## ZnAlAsS (Pmn21)
ML-DD-r²SCANH with spin-orbit coupling results
bandgap difference (lowest direct − fundamental, DD-r2SCANH): 0.000 eV

## beryllium mercury selenide (Be3HgSe4) (P-43m)
ML-DD-r²SCANH with spin-orbit coupling results
bandgap difference (lowest direct − fundamental, DD-r2SCANH): 0.000 eV

## AgMg2BSe4 (Cm)
ML-DD-r²SCANH with spin-orbit coupling results
bandgap difference (lowest direct − fundamental, DD-r2SCANH): 0.040 eV

## KCaP (C2/c)
ML-DD-r²SCANH with spin-orbit coupling results
bandgap difference (lowest direct − fundamental, DD-r2SCANH): 0.025 eV

## NaInO2 (Pnma)
ML-DD-r²SCANH with spin-orbit coupling results
bandgap difference (lowest direct − fundamental, DD-r2SCANH): 0.007 eV

## In4SbP3 (Amm2)
ML-DD-r²SCANH with spin-orbit coupling results
bandgap difference (lowest direct − fundamental, DD-r2SCANH): 0.000 eV

## Mo4K5AsO16 (P-1)
ML-DD-r²SCANH with spin-orbit coupling results
bandgap difference (lowest direct − fundamental, DD-r2SCANH): 0.021 eV

## Al4MgP4Te (R-3)
ML-DD-r²SCANH with spin-orbit coupling results
bandgap difference (lowest direct − fundamental, DD-r2SCANH): 0.560 eV

## K6BaSn2O6 (R-3)
ML-DD-r²SCANH with spin-orbit coupling results
bandgap difference (lowest direct − fundamental, DD-r2SCANH): 0.059 eV

## Sc4B8As4S3O21 (R-3)
ML-DD-r²SCANH with spin-orbit coupling results
bandgap difference (lowest direct − fundamental, DD-r2SCANH): 0.030 eV

## indium copper telluride (InCuTe4) (P2_12_12_1)
ML-DD-r²SCANH with spin-orbit coupling results
bandgap difference (lowest direct − fundamental, DD-r2SCANH): 0.050 eV

## GaZnSP (Cc)
ML-DD-r²SCANH with spin-orbit coupling results
bandgap difference (lowest direct − fundamental, DD-r2SCANH): 0.009 eV

## TaCaO2N (Pmc2_1)
ML-DD-r²SCANH with spin-orbit coupling results
bandgap difference (lowest direct − fundamental, DD-r2SCANH): 0.023 eV

## K2NiTe2 (Cmmm)
ML-DD-r²SCANH with spin-orbit coupling results
bandgap difference (lowest direct − fundamental, DD-r2SCANH): 0.745 eV

## Ag18Cd11Sn9AsHS39 (P1)
ML-DD-r²SCANH with spin-orbit coupling results
bandgap difference (lowest direct − fundamental, DD-r2SCANH): 0.002 eV

## AgAsO2 (C2)
ML-DD-r²SCANH with spin-orbit coupling results
bandgap difference (lowest direct − fundamental, DD-r2SCANH): 0.240 eV

## lead gallium fluoride (PbGaF7) (P2_1)
ML-DD-r²SCANH with spin-orbit coupling results
bandgap difference (lowest direct − fundamental, DD-r2SCANH): 0.011 eV

## In3Mg2CdLi3As3P3 (Pmm2)
ML-DD-r²SCANH with spin-orbit coupling results
bandgap difference (lowest direct − fundamental, DD-r2SCANH): 0.001 eV

## Cd2NaRb3Ge2Te8 (Cm)
ML-DD-r²SCANH with spin-orbit coupling results
bandgap difference (lowest direct − fundamental, DD-r2SCANH): 0.099 eV

## GaMg2AsO6 (P2_1/c)
ML-DD-r²SCANH with spin-orbit coupling results
bandgap difference (lowest direct − fundamental, DD-r2SCANH): 0.037 eV

## cadmium zinc selenide (Cd4ZnSe5) (I-4)
ML-DD-r²SCANH with spin-orbit coupling results
bandgap difference (lowest direct − fundamental, DD-r2SCANH): 0.001 eV

## BiCuTeSe (P21/c)
ML-DD-r²SCANH with spin-orbit coupling results
bandgap difference (lowest direct − fundamental, DD-r2SCANH): 0.078 eV

## thallium aluminum oxide (TlAl3O6) (Ibam)
ML-DD-r²SCANH with spin-orbit coupling results
bandgap difference (lowest direct − fundamental, DD-r2SCANH): 0.098 eV

## Ga2SrSb2O7 (R32)
ML-DD-r²SCANH with spin-orbit coupling results
bandgap difference (lowest direct − fundamental, DD-r2SCANH): 0.369 eV

## SnNa2GeBr6 (R3)
ML-DD-r²SCANH with spin-orbit coupling results
bandgap difference (lowest direct − fundamental, DD-r2SCANH): 0.008 eV

## ThMgGe3O9 (R-3)
ML-DD-r²SCANH with spin-orbit coupling results
bandgap difference (lowest direct − fundamental, DD-r2SCANH): 0.171 eV

## CaS2O3·6H2O (P-1)
ML-DD-r²SCANH with spin-orbit coupling results
bandgap difference (lowest direct − fundamental, DD-r2SCANH): 0.037 eV

## P16S17 (P1)
ML-DD-r²SCANH with spin-orbit coupling results
bandgap difference (lowest direct − fundamental, DD-r2SCANH): 0.039 eV

## La4Ga4B2W3O24 (P-1)
ML-DD-r²SCANH with spin-orbit coupling results
bandgap difference (lowest direct − fundamental, DD-r2SCANH): 0.040 eV

## BiTlGe2O6 (R3m)
ML-DD-r²SCANH with spin-orbit coupling results
bandgap difference (lowest direct − fundamental, DD-r2SCANH): 0.175 eV

## indium bismuth oxide (InBi3O6) (R3)
ML-DD-r²SCANH with spin-orbit coupling results
bandgap difference (lowest direct − fundamental, DD-r2SCANH): 0.136 eV